Estimates, from a fitted model

# ML-estimated band gap [electron volts]; ML-estimated melting point [K]; ML-estimated polycrystalline Young's modulus [GPa]
Pnma La0.02Ce0.98TmS3: 1.33 1948 91
Be2SiSe4: 3.07 1461 84
AgGa3Te5: 1.19 1030 48.9
barium arsenide: 0.85 1597 40.5
Hf6Na2O13: 5.54 2397 210
Cs4CdSb1.3Y0.7Cl12: 3.49 879 23.3
BaZrS1.6Se1.4: 1.47 1711 76
AsEuFeTe (P4/nmm, no. 129): 0.41 1414 69
CaNO11S3Ta: 4.05 936 60
Br2NNa5 (Immm, no. 71): 2.00 897 33.3
LiNb0.73Ta0.27O3: 3.90 1532 172
KSbP2S0.6Se5.4: 2.12 750 23.4
Cd3O8Sb2: 2.95 1594 144
Bi1.8Sb0.2ScO4Cl: 2.43 1372 97
BaLa2O2Se2: 3.13 1909 82
Mn0.01Ga0.99P0.99S0.01: 2.17 1595 130
Al0.99In0.01As: 2.21 1897 103
Pnma Y0.15Er0.85CuS2: 2.38 1552 86
Ge0.59Sn0.41Te: 0.47 786 37.9
ScTl0.92Ag0.08O2: 2.96 1558 100
Cu2Zn0.84Cd0.16SnS4: 1.48 1258 76
Cs2AgBi0.51Sb0.49Br6: 2.15 810 23.1
Ag2Se4W (I-42m, no. 121): 1.65 804 24.8
LuN0.6As0.4: 0.94 2655 203
H32Na4S16Se4Sn: 2.94 448 15.0
Si0.04Sn0.96Te: 0.26 1002 57
Sr0.18Ca0.82FeO2: 2.16 1760 130
N5PrSi3 (P212121, no. 19): 4.27 2051 257
MgSc2Se3.6S0.4: 2.28 1693 62
HfS1.87Te0.13: 1.32 1734 62
Cu2Fe2O8Pt3Rb2: 1.09 1347 94
BeNa4S6Sn2: 2.53 948 38.9